We used a machine-learned model to estimate what the named method would give for every value below; these are not calculations or measurements. Some random noise has been added.

Checked the surrogate HSE06 E$_{bind}$ (neutral pair from neutral constituents, isolated defects minus complex) for a defect pair of a lithium substitutional and a tin substitutional (Li$_\text{Ge}$–Sn$_\text{Ge}$) in Ge and got 0.4 eV.
Q: What is the surrogate r2SCAN+rVV10 relaxed work of adhesion for an overlayer of W(110) on fluorite-structured ThO2(111) with 1.0e15 atoms/cm² of chlorine at the buried interface (remark: this method failed a lab check: a work of adhesion's change between two substrates)? A: 0.4 J m-2.
Next is the Ru_i defect at the junction of Pt and Si(110) (remark: an idealized interface), where surrogate r2SCAN puts the segregation energy per dopant atom at -2.0 eV.
Checked the surrogate HSE06 E_bind (neutral defects, energy released on pairing) for a defect pair of an interstitial Pt atom and substitutional Mn in diamond cubic Si and got about 3.0 eV.
For a monovacancy with four B substituted in its first shell in Ge with sodium at an interstitial site attached, we find the surrogate HSE06 interstitial detachment energy (cost of moving the added interstitial far from the cluster, all species neutral) to be 2.7 eV.
What does surrogate r2SCAN give for the solute segregation energy (energy with the dopant at its preferred interface site less that with it in the semiconductor) of an extra iron atom between lattice sites where Y2Au meets Si(001) (remark: an idealized interface)? about -2.0 eV.
